| formula | theory | remark | density (d) [g/cm^3] |
|---|---|---|---|
| 79.5SiO2–12B2O3–8.4Al2O3 glass (mol%) | ML-r2SCAN+rVV10 | a learned potential made the glass | 2.18 |
| non-crystalline Co67B19Nb14 | ML-r2SCAN | a learned potential made the glass | 8.46 |
| amorphous W20Te80 | ML-r2SCAN+rVV10 | a learned potential made the glass | 6.45 |
| 31.6B2O3–53.9GeO2–14.5SiO2 glass (mol%) | ML-r2SCAN+rVV10 | a learned potential made the glass | 2.73 |
| non-crystalline In56Co21Ta23 | ML-r2SCAN | a learned potential made the glass | 9.89 |
| amorphous Co77Zr15Ta8 | ML-r2SCAN | a learned potential made the glass | 9.38 |
| 47.4ZrO2–32.6SnO2–14.7SiO2–5.3Al2O3 glass (mol%) | ML-r2SCAN+rVV10 | a learned potential made the glass | 5.19 |
| non-crystalline Fe52B29Co19 | ML-r2SCAN | a learned potential made the glass | 7.41 |
| 61.1SiO2–26.4Al2O3–6.2P2O5–6.2B2O3 glass (mol%) | ML-r2SCAN+rVV10 | a learned potential made the glass | 2.40 |
| amorphous In41Zn26Sn25Ag8 oxide | ML-r2SCAN+rVV10 | a learned potential made the glass | 6.62 |
| 65.8HfO2–25.5Y2O3–8.7P2O5 glass (mol%) | ML-r2SCAN+rVV10 | a learned potential made the glass | 6.95 |
| Mo40B50As10 glass | ML-r2SCAN | a learned potential made the glass | 7.48 |
| 30.7P2O5–49.7HfO2–19.6SiO2 glass (mol%) | ML-r2SCAN+rVV10 | a learned potential made the glass | 4.53 |
| 70.1ZnO–13In2O3–16.9WO3 glass (mol%) | ML-r2SCAN+rVV10 | a learned potential made the glass | 6.35 |
| amorphous Hf92Sb8 oxide | ML-r2SCAN+rVV10 | a learned potential made the glass | 9.20 |
| amorphous Si25Se62Te13 | ML-r2SCAN+rVV10 | a learned potential made the glass | 3.74 |
| non-crystalline Ni77B14Si4Y5 | ML-r2SCAN | a learned potential made the glass | 8.10 |
| 73.4TiO2–26.6Sc2O3 glass (mol%) | ML-r2SCAN+rVV10 | a learned potential made the glass | 3.91 |
| Sb18Ge12Se70 glass | ML-r2SCAN+rVV10 | a learned potential made the glass | 4.67 |
| Si16Ga21Se23Te40 glass | ML-r2SCAN+rVV10 | a learned potential made the glass | 4.57 |
| 38.4Nb2O5–21.6Y2O3–32HfO2–8SiO2 glass (mol%) | ML-r2SCAN+rVV10 | a learned potential made the glass | 5.62 |
| 38HfO2–37SiO2–8.7La2O3–16.3ZrO2 glass (mol%) | ML-r2SCAN+rVV10 | a learned potential made the glass | 5.92 |
| 72.6WO3–22.3B2O3–5.1P2O5 glass (mol%) | ML-r2SCAN+rVV10 | a learned potential made the glass | 4.39 |
| Si0.95Y0.05O1.008N0.645 glass | ML-r2SCAN+rVV10 | a learned potential made the glass | 2.77 |
| glassy SiZrBON (15 at.% Si, 13.9 at.% Zr, 5.9 at.% B, 61.9 at.% O and 3.3 at.% N) | ML-r2SCAN+rVV10 | a learned potential made the glass | 3.51 |
| Si0.58B0.32Ca0.1O0.43N0.873 glass | ML-r2SCAN+rVV10 | a learned potential made the glass | 2.63 |
| non-crystalline Co63P13Nb16B8 | ML-r2SCAN | a learned potential made the glass | 8.23 |
| amorphous As11Te84S5 | ML-r2SCAN+rVV10 | a learned potential made the glass | 5.53 |
| 49.2In2O3–26.2HfO2–20TiO2–4.6Nb2O5 glass (mol%) | ML-r2SCAN+rVV10 | a learned potential made the glass | 6.91 |
| non-crystalline Na46Mo35W19 | ML-r2SCAN | a learned potential made the glass | 5.83 |
| amorphous Si79Ni11Hf10 oxide | ML-r2SCAN+rVV10 | a learned potential made the glass | 3.00 |
| amorphous Nb54Ga46 oxide | ML-r2SCAN+rVV10 | a learned potential made the glass | 4.53 |